Crystal & Space group & Case & Functional & Remark & Result \\
\hline
GaSe & P6$_3$/mmc, No. 194 & F on the Se site & ML-DD-RSH-CAM & further charges may be stable & (+/0) defect level above the top of the valence band 1.0 eV \\
Ca$_3$CsInTe$_4$ & P-3m1, No. 164 & - & ML-r²SCAN & - & bulk elastic modulus 25 GPa \\